Estimated by a model fitted to DFT

Task: estimate the ML-estimated r2SCAN+rVV10 result for a CoGe2 (201)/hexagonal MoS2 (0001) junction (remark: this method failed a lab check: work of separation).
Answer: work of separation per unit area 0.67 J/m²

Q: What does ML-estimated r2SCAN+rVV10 give for a ThO2 (110)/RuGe (110) junction?
A: The work of separation per unit area is 1.03 J/m².

Q: What does ML-estimated r2SCAN+rVV10 give for a RuAl (110)/TbTe (100) junction?
A: The work of separation per unit area is 2.1 J/m².

Q: What does ML-estimated r2SCAN+rVV10 give for Pm-3m Po(100) on P-31c Ti6O(0001)?
A: The work of separation per unit area is 2.75 J/m².

Task: estimate the ML-estimated r2SCAN+rVV10 result for P63/mmc Re(0001) on Pm-3n W(100).
Answer: work of separation per unit area 6 J/m²

Q: What does ML-estimated r2SCAN+rVV10 give for C2/m TaTe2(20-1) on Fm-3m CaF2(111) (remark: this method failed a lab check: work of separation)?
A: The work of separation per unit area is 0.27 J/m².

Q: What does ML-estimated r2SCAN+rVV10 give for P4/mmm FePt(100) on P63/mcm Ti5Si3(0001)?
A: The work of separation per unit area is 4.48 J/m².

Task: estimate the ML-estimated r2SCAN+rVV10 result for a MgB2 (10-11)/Cr (100) junction.
Answer: work of separation per unit area 3.43 J/m²